Neural-network predictions for known or invented materials (not simulated directly):

- trigonal NaInPaBr6 (P-31c): ML-r2SCAN+rVV10 mean electron effective mass 30 m_e
- tetragonal K2Sr3LaMg2Sb5 (P4/nmm), V_Sb center, under the most favorable growth conditions for the defect: ML-r2SCAN+rVV10 with HSE06 band edges (remark: further charges may be stable) formation energy with Fermi level in mid gap 0.85 eV
- GaAs/In0.75Al0.25P, pseudomorphic on Al0.875Ga0.125As(001): ML-HSE06 + spin-orbit coupling (remark: this method failed a lab check) hole barrier from the first layer into the second 0.52 eV
- Tl3Mg2SnF9 (P-3m1): ML-HSE06 predicted band gap 3.98 eV